{"formula": "orthorhombic Ag₅Ga₆Sc₃", "sg": "Immm", "xc": "ML-r²SCAN", "interband imaginary permittivity ε″ at 1 eV": 41.2}